Surrogate-model predictions

## 4H-SiC, nearest-neighbor pair of Ti replacing a Si atom and Sc replacing a C atom
ML-estimated HSE06 results
remark: shallow levels aren't counted
+2/+1 thermodynamic level below the CBM: 2.63 eV

## SiGe, ordered as zinc blende (the real alloy is random), interstitial N beside a Co_i interstitial
estimated HSE06 results
complex binding energy, Co_i(+1) + N_i(0) → Co_i–N_i(+1): 0.61 eV

## monoclinic HfO2, Al on Hf's site next to Cu on Hf's site
surrogate HSE06 results
remark: shallow levels aren't counted
transition level above valence band (+1/0): 0.45 eV

## β-Ga2O3, As on Ga's site next to C on O's site
ML-HSE06 results
remark: shallow levels aren't counted
ε(+1/0) above the valence band maximum: 2.7 eV

## cuprite Cu2O, +3 state of the Ta interstitial
ML-estimated HSE06 results
rate-limiting migration barrier: 1 eV

## rutile SnO2, Y_Sn bound to a nearest-neighbour Sn vacancy in the -5 charge state
estimated HSE06 results
hopping barrier for long-range diffusion: 2.76 eV

## InP in F-43m, 0 state of vacancy-mediated W_In (V_In partner), zinc-blende
estimated r2SCAN results
hopping barrier for long-range diffusion: 2.1 eV

## rhombohedral LaAlO3, one Ta atom in place of a host Al atom next to the O vacancy
ML-predicted HSE06 results
binding energy of the neutral pair: 0.91 eV

## diamond cubic Si in Fd-3m, first-neighbour pair formed by Ni at an interstitial site and the Au-on-Si substitution
ML-estimated HSE06 results
remark: shallow levels aren't counted
0/-1 transition level relative to the CBM (downward): 0.53 eV

## zircon (ZrSiO4), Na on Zr's site next to Zn on Zr's site
ML-estimated HSE06 results
binding energy with pair and constituents neutral: 0.97 eV

## quartz (SiO2) in P3221, P at a site normally held by Si as a nearest neighbour of Na at an interstitial site
ML-HSE06 results
remark: shallow levels aren't counted
+2/0 charge-state transition energy above the VBM: 4.39 eV

## 2H-WSe2, substitutional As on the Se sublattice paired with a vacancy on the Se site
ML-HSE06 results
binding energy (positive if they attract) (As_Se(0) + v_Se(0) + h⁺ → As_Se–v_Se(+1)): 0.3 eV